# Learned estimates of DFT results for possibly hypothetical materials (not calculations)

1. amorphous La2O3/P2O5/ZrO2-doped SiO2 (9.4 mol% La2O3, 8.2 mol% P2O5 and 5.9 mol% ZrO2): ML-r2SCAN+rVV10 (remark: a learned potential made the glass) mass density ρ_m 3.12 g cm⁻³
2. amorphous Y64Al36 oxynitride with 28% N: ML-r2SCAN+rVV10 (remark: a learned potential made the glass) mass density ρ_m 4.51 g cm⁻³
3. a-HfO2-ZrO2-Al2O3 (30.5 mol% ZrO2 and 5.3 mol% Al2O3, balance HfO2): ML-r2SCAN+rVV10 (remark: a learned potential made the glass) mass density ρ_m 7.85 g cm⁻³
4. Al11B19Sn20Zr50 amorphous alloy: ML-r2SCAN (remark: a learned potential made the glass) mass density ρ_m 6.12 g cm⁻³